Estimated by a model fitted to DFT

Calculations on FeRh(110) (Pm-3m) on NiAs(10-10) (P6$_{3}$/mmc) with ML-predicted r2SCAN+rVV10 yield a W$_{sep}$ of 2.67 J/m^2.
Calculations on Ti(10-10) (P6$_{3}$/mmc) on Ti$_{2}$GaN(10-10) (P6$_{3}$/mmc) with ML-predicted r2SCAN+rVV10 yield a W$_{sep}$ of 3.19 J/m^2.